These calculated values have been blurred a little, so none is exact

approximate hybrid DFT (HSE06) gives the (Ga_Al + Ga_Al) complex in alpha-Al2O3 (R-3c, no. 167) a charge-state transition level (+/0) referenced to the VBM of 0.14 eV.
approximate hybrid DFT (HSE06) predicts that S on O's site next to Sn on Hf's site in monoclinic HfO2 (P21/c) (remark: S_O–Sn_Hf(+8) has rearranged away from the named sites; the host may rearrange around S_O–Sn_Hf(+8); S_O–Sn_Hf(+8) may not be converged; the host may rearrange around S_O–Sn_Hf(+6); S_O–Sn_Hf(+6) may not be converged; a level of S_O–Sn_Hf may be missing) has a charge-state transition level (8+/6+) referenced to the VBM of 0.27 eV.
approximate hybrid DFT (HSE06) predicts that the (V_Si + B_Si) complex in zincblende Si0.5Ge0.5 (ordered alloy) (remark: B_Si–v_Si can rearrange into a lower defect) has a charge-state transition level (0/-) referenced to the VBM of 0.26 eV.
approximate hybrid DFT (HSE06) predicts that the (H_i + F_O) complex in monoclinic Ga2O3 has a charge-state transition level (2+/0) referenced to the VBM of 3.89 eV.